# ML estimates for real and hypothetical materials (not calculations)

crystal	symmetry	functional	hole mass [m₀]
monoclinic GaRhSe3	#11	ML-r2SCAN+rVV10	1.31
triclinic C9H11O3N	#1	ML-r2SCAN+rVV10	7.8
rhombohedral Cs5Rb15Ag4P8	#166	ML-r2SCAN+rVV10	3.4
monoclinic Ag2Al2Se3S	#5	ML-r²SCAN	1.23
Ti2V2O7	P-1	ML-r2SCAN+U	10.1
tetragonal Sr2HfNi2O8	#121	ML-r²SCAN	2.67
cubic Cs2TeCdCl6	#225	ML-r2SCAN+rVV10	0.64
Mg3Al7Cd3Si4As19	P3m1	ML-r2SCAN+rVV10	0.76
Na3Sc2SbS6	C2/m	ML-r2SCAN+rVV10	1.34
CdZnS2	Pna21	ML-r2SCAN+rVV10	1.13
monoclinic RhPoCl	#12	ML-r2SCAN+rVV10	1.20
tetragonal Ag2BeBr4	#121	ML-r²SCAN	1.96